Machine-learning estimates, not calculations

We ran ML-predicted r2SCAN+rVV10 on hexagonal BN(0001) with a PrH₂(111) overlayer (remark: this method failed a lab check: work of separation) and found that its work of separation is 0.21 J/m².

When Ag₂SeO₄(001) with a PtSi(100) overlayer is calculated with ML-predicted r2SCAN+rVV10 (remark: this method failed a lab check: work of separation), the work of separation is 2 J/m².

When LuNiSb(110) with a BaBiO₃(010) overlayer is calculated with ML-predicted r2SCAN+rVV10, the work of separation is 2.83 J/m².

When Cu₂GeTe₃(101) with a Ru₇B₃(0001) overlayer is calculated with ML-predicted r2SCAN+rVV10, the work of separation is 3.08 J/m².